Compound  Symmetry  Theory  Result
orthorhombic PbVO₃F  Pnma, No. 62  ML-r2SCAN+rVV10 shifted to the HSE06 gap  zero-frequency electronic birefringence Δn(0) 0.16
monoclinic ordered CaHf₀.₅Ti₀.₅N₂  P2/m, No. 10  ML-DFT-r2SCAN  transverse elastic wave velocity v_t 4.9 km/s